# A fitted model's guesses (not simulated directly)

cubic H6Rb2Ru (space group Fm-3m, no. 225) by ML-r²SCAN → electron band mass 2.30 m_e
R-3m Sb(0001) on F-43m BAs(110), fit 3 by ML-r2SCAN+rVV10 (remark: this method failed a lab check) → work of separation 0.46 J/m2
Al-Mg-Si-O glass (cation ratio Al:Mg:Si = 41:38:21) by ML-r²SCAN (remark: a learned potential made the glass) → estimated electronic band gap taking tail states into account 4.01 eV
ErPO4 (space group P21/c), (001) surface by ML-r²SCAN → specific surface energy 0.80 J/m2
rhombohedral Cl2Ge3O6(02-21) surface (space group R-3c, no. 167) by ML-r²SCAN → ionisation energy 7.51 eV
Zr2AlB2 (space group C2/c) by ML-r²SCAN → estimated electronic band gap 0.00 eV
Cmc21 Si2N2O(010) on Cmcm BaPdS2(110) by ML-r2SCAN+rVV10 with HSE06 band edges → band offset VBM(film) − VBM(substrate) -1.53 eV
β-Al0.5In0.25Ga1.25O3/β-Al1.25Ga0.75O3 interface on a (010) β-Al0.5Ga1.5O3 substrate by an ML model of a dielectric-dependent hybrid with spin–orbit coupling (remark: this method failed a lab check) → band offset VBM(first layer) − VBM(second layer) 0.19 eV
monoclinic Al2HgP2S2Zn (space group Pm, no. 6) by ML-HSE06+D3 → static dielectric constant 10.4
monoclinic Hf2S6Ti (space group C2/m, no. 12), interstitial H atom (H_i) by ML-DD-RSH-CAM (remark: further charges may be stable) → charge-state transition level (+/0) referenced to the VBM 1.11 eV
triclinic As2CdGeRb (space group P-1, no. 2) by ML-r²SCAN → estimated electronic band gap 1.10 eV
orthorhombic Se5SrY4(100) surface (space group Pmc21, no. 26) by ML-r2SCAN+rVV10 → vacuum work function 2.74 eV